# Properties predicted by machine learning for known or invented materials (not calculations)

Within ML-hybrid DFT (HSE06), a (10-17)-oriented lithium chromium oxide surface in R-3m, No. 166 (from the bulk band edges) is found to have an ionization potential of 5.48 eV.

The (010) surface of CaB2O4 in Pbcn (from the bulk band edges) was studied in ML-DFT (r2SCAN), where its ionization potential equals 6.95 eV.

a (20-21)-oriented Ga2SrP2 surface in P63/mmc, No. 194 (from the bulk band edges) was studied in ML-DFT (r2SCAN), where its ionization potential equals 2.81 eV.

Within ML-r²SCAN+U, a (0 0 1)-oriented Sc2SnNiO6 surface in P21/c, No. 14 (from the bulk band edges) is found to have an ionization potential of 5.66 eV.